To the reader: each result here is what a machine-learned model estimates the named functional would give, not a calculation or measurement. Some random noise has been added.

For the O interstitial and the Li_Zn substitutional defect side by side in zinc-blende ZnS, ML-predicted HSE06 gives the binding energy (cost of moving the two defects far apart, all species neutral) as about 1.39 eV.
The table lists the ML-predicted HSE06 defect binding energy (pair and separate parts all uncharged, positive means bound) for Ca on the B sublattice as a nearest neighbour of N at an interstitial site in zinc-blende BAs as 1.6 eV.
This section concerns a defect pair in Ga2O3 with one Ti atom in an interstitial position next to the Pd_i defect, whose complex binding energy (sum of the two neutral formation energies minus that of the neutral pair) in ML-predicted HSE06 is about 1.1 eV.
For a defect pair in La2O3 (P-3m1) with Ni at an interstitial site next to Si on the O sublattice (remark: all defects neutral), the pair binding energy expected from ML-predicted HSE06 is 3.8 eV.
For the 1NN complex of substitutional Li on the Ge site with substitutional Mn on the Ge site in quartz-type GeO2, the ML-predicted HSE06 binding energy (cost of moving the two defects far apart, all species neutral) is 2.7 eV.
Method: ML-predicted HSE06; property: pair stabilization energy (energy saved by combining two neutral defects into a neutral complex); structure: one Zr atom in an interstitial position with an interstitial Au atom as its nearest neighbour in tetragonal SrTiO3; value: about 1.48 eV.
Property: association energy (energy released on pairing, with all species neutral); system: the C_F substitutional defect next to a vacancy on the Ca sublattice in fluorite CaF2; ML-predicted HSE06 value: 5.2 eV.
